Approximate values: calculated results with some random noise added.

The approximate r²SCAN result for the lowest energy found relative to the nearest-neighbour configuration for defects 4.71 Å apart in charge state +1 of the Ga–S complex (Ga<sub>Ge</sub>–S<sub>Ge</sub>) in diamond-cubic Ge is about 0.51 eV.
For the Si–vacancy complex (Si<sub>Ga</sub>–V<sub>N</sub>) in α-GaN (remark: Si_Ga–v_N(+4) may not be converged), the approximate r²SCAN lowest energy found relative to the nearest-neighbour configuration for defects 3.23 Å apart in charge state +4 is about -0.1 eV.
Note on the N–Ti complex (N<sub>O</sub>–Ti<sub>Zr</sub>) in monoclinic O<sub>2</sub>Zr (P2<sub>1</sub>/c, #14): lowest energy found relative to the nearest-neighbour configuration for defects 4.63 Å apart in charge state -1 with approximate r²SCAN is about 0.18 eV.
Evaluating the lowest energy found relative to the nearest-neighbour configuration for defects 4.56 Å apart in charge state +4 for a vacancy of O next to a vacancy of O in rhombohedral LaAlO3 (R-3c) with approximate r²SCAN gives 0.22 eV.
We report the approximate r²SCAN lowest energy found relative to the nearest-neighbour configuration for defects 4.49 Å apart in charge state -2 for the La–N complex (La<sub>Hf</sub>–N<sub>O</sub>) in baddeleyite-type HfO<sub>2</sub> as about -0.1 eV.
In this work, the lowest energy found relative to the nearest-neighbour configuration for defects 4.49 Å apart in charge state 0 for Hf on Y's site next to N on O's site in cubic Y2O3 (Ia-3) at the approximate r²SCAN level is 0.26 eV.
The approximate r²SCAN prediction for the lowest energy found relative to the nearest-neighbour configuration for defects 5.68 Å apart in charge state -2 of the B–B complex (B<sub>Ge</sub>–B<sub>Ge</sub>) in diamond-cubic Ge (Fd-3m, #227) is -0.4 eV.
Approximate r²SCAN | Hf on In's site next to Mo on In's site in bixbyite In2O3 (Ia-3) (remark: Hf_In–Mo_In(+4) may not be converged) | lowest energy found relative to the nearest-neighbour configuration for defects 5.08 Å apart in charge state +4 | -0.2 eV
Within the approximate r²SCAN approximation, the lowest energy found relative to the nearest-neighbour configuration for defects 4.52 Å apart in charge state -1 for the Hf–N complex (Hf<sub>Zr</sub>–N<sub>O</sub>) in m-O<sub>2</sub>Zr takes the value about -0.04 eV.
